lithium beryllium phosphide LiBeP (space group P4/nmm), aluminum at the beryllium position (Al_Be) / ML-HSE06 hybrid DFT (remark: further charges may be stable) / (0/+1) thermodynamic transition level below the conduction band edge: 0.02 eV